tetragonal YTi2Au2 (#139) by ML-r2SCAN → formation enthalpy -0.5 eV atom⁻¹
tetragonal ZnGaSnSb3 (#122) by ML-r2SCAN+rVV10 → estimated band-gap energy 0.1 eV
a-(SnO2)0.605(Ga2O3)0.163(ZnO)0.233 by ML-r2SCAN+rVV10 (remark: a learned potential made the glass) → Young's modulus 123 GPa
a-Ga15Sb27S58 by an ML model of a learned potential → density 4.0 g/cm^3
monoclinic YSc2Ge6AcS12(010) surface (#12) by ML-r2SCAN+rVV10 → ionization potential (IP) 5.2 eV
monoclinic Rb3PTeSeS2 (#14) by ML-HSE06 → estimated band-gap energy 2.9 eV
bilayer FeAsSe3 by ML-r2SCAN+rVV10 (remark: this method failed a lab check) → interlayer separation energy 0.31 J/m^2
InAs/In0.125Ga0.875As interface, pseudomorphic on GaAs(001) by ML-HSE06 + spin-orbit coupling (remark: this method failed a lab check) → conduction band discontinuity ΔE_c (positive if higher in In0.125Ga0.875As) 0.5 eV
trigonal TiNb6C4N6 (#164) by ML-r2SCAN → bulk modulus K 290 GPa
CuPt5Sn (P4/mmm), Cu migration by the vacancy mechanism, path: the easiest by ML-r2SCAN on a learned potential's paths → activation energy for migration 2.0 eV
BaZnOS(010) deposited on GeSe(100) by ML-r2SCAN+rVV10 (remark: this method failed a lab check) → work of interfacial separation 0.4 J/m^2
single-layer α-In2Se3 (tetrahedral In down) contacted by Co(0001) by ML-r2SCAN+rVV10 → work of separation without relaxation 2.0 J/m^2
MnFeY (P4/nmm), neutral Fe vacancy, Fe-rich by ML-r2SCAN → E_form 1.3 eV
cubic Ba3Ir4Te4 (#217) by ML-PBEsol + spin-orbit coupling → intrinsic resistivity at 300 K 158 uOhm cm
ThRu3B2 (P6/mmm), (30-31) surface by ML-r2SCAN → work function Φ 3.8 eV
a-Ge48Te52 by ML-r2SCAN+D3 (remark: a learned potential made the glass) → form. energy 0.1 eV atom⁻¹